In place of calculations or measurements, all entries below give a machine-learned model's estimate of what the named method would yield. Some random noise has been added.

ML-DFT-HSE06 | a dopant-vacancy complex of composition NB2V in germanium | total binding energy (fully separated minus clustered, neutral charge states throughout) | 1.69 eV
In ML-r2SCAN+rVV10, the relaxed separation work associated with TiN(001) in contact with polar orthorhombic hafnia-structured HfO2(100) across an interface containing C at 4.7 atoms per nm² (remark: this method failed a lab check: a work of adhesion's change between two substrates) is 1.8 J m⁻².
For reference, the ML-DFT-HSE06 complex binding energy (energy released on pairing) for neutral defects for the (S_Si + Na_Ge) complex in zinc-blende Si0.5Ge0.5 (an ordered alloy) is 3.0 eV.
The binding energy for neutral pair from neutral constituents (positive means attraction) obtained with ML-DFT-HSE06 for Ag on Be's site next to interstitial Mo in wurtzite BeO is 6.8 eV.
